HoTiO3Br (space group P2) was studied in ML-r2SCAN+rVV10, where its modulus of rigidity equals 40.4 GPa.

magnesium fluoride (101) on molybdenum diselenide (0001), lattice match 2 was studied in ML-r2SCAN+rVV10 with HSE06 band edges, where its valence band discontinuity ΔEv (positive if higher in MgF2) equals -5.13 eV.

Within ML-r2SCAN+rVV10, an antimony (0001)/B-terminated magnesium diboride (0001) stack (remark: this method failed a lab check) is found to have a work of separation (WoS) of 1.34 J/m².

Ta3Sn/diamond (110) was studied in ML-DFT (r2SCAN), where its energy per unit interface area equals 3.26 J/m².

LiSc(SeO3)(SeO4) (space group R-3m, no. 166) was studied in ML-DFT (r2SCAN), where its mh equals 4.5 m_e.

Within ML-r2SCAN+rVV10, Cs2SrI2Cl2 (space group I4/mmm, no. 139) is found to have an electron effective mass of 0.41 m_e.

Within ML-r2SCAN+rVV10, Cr2MnHfS6 (space group Pmn21) is found to have a formation energy from the elements of -1.25 eV atom⁻¹.

Within ML-hybrid DFT (HSE06), amorphous 78Ga2O3–22Sc2O3 (mol%) (remark: a learned potential made the glass) is found to have an estimated electronic band gap taking tail states into account of 4.37 eV.